# Surrogate-model predictions (not first-principles results)

Formula, Symmetry, Case, Method, Remark, Result
Mo5Si3, I4/mcm, (211) surface, ML-r²SCAN, -, work function 4.51 eV
GaAlSeS, "R3m, #160", -, ML-r²SCAN, -, energy of formation -0.84 eV/atom
amorphous Cr90Zr10 oxynitride with 64% N, -, -, ML-r2SCAN+rVV10, a learned potential made the glass, density 4.79 g/cm³
Ga₂Rh₃, "Immm, #71", "Ga–Rh antisite pair, charge: 0", ML-r²SCAN, -, energy to exchange two nearby atoms 1.41 eV
BaCa₂MgF₈, "P2/m, #10", -, ML-HSE, -, estimated band gap 8.70 eV
Ca₇ScZn₆Ni₁₀, "P4/mmm, #123", -, ML-r²SCAN, -, plasma frequency 3.33 eV
MnGa₂Co₂AgS₇, "C2/m, #12", -, ML-r²SCAN, -, estimated band gap 0.06 eV
Ta₃Mo₁₈Tc₄Se₄₇, "P3, #143", -, ML-r2SCAN+rVV10, -, estimated band gap 0.40 eV
TlS₂AtO₈, "C2/m, #12", at 300 K, ML-r2SCAN+U, -, isotopically pure lattice thermal conductivity 0.73 W/(m K)
Cd2ErCu3O7, Pmmm, -, ML-r²SCAN, -, shear modulus 46.8 GPa
RbPa2PdS6, P-1, -, ML-r2SCAN+rVV10, -, mean electron mass 6.6 m_e
YBi3Ge3Se3S9, Cc, -, ML-r²SCAN, -, mean lattice thermal conductivity with one isotope of each element at 300 K by the Boltzmann equation in r2SCAN 0.42 W/(m K)
LiScSe2, P3, -, ML-HSE, -, electronic permittivity 6.70
Sb₄Sn₃O₁₂, "I-43d, #220", missing tin atom (V_Sn), ML-r2SCAN with HSE06 band edges, further charges may be stable, transition level above valence band (+1/0) 1.01 eV
MgZnSe2, R3m, Al on Mg's site, ML-r2SCAN+rVV10 with HSE06 band edges, further charges may be stable, transition level above valence band (+1/0) 2.73 eV
AgCo₁₂Ge₆, "R-3m, #166", -, ML-r²SCAN, -, estimated band gap 0.00 eV